rhombohedral tin silver arsenide (SnAg2As2) (R-3m) by ML-r2SCAN+rVV10 → E_f 0.07 eV/atom